Estimates, from a fitted model

ML-estimated fundamental band gap [eV]:
BaZrS0.47Se2.53 1.32
RbSb4Te6 0.48
TiAg2Se3 0.65
HgBrF 2.97
hexagonal Al0.64In0.13Ga0.2185B0.0115N [P63mc] 4.15
CeV2GaO8 2.08
K0.08Zn1.92SeSO7 5.23
In0.53Ga0.37Al0.025B0.075As 0.85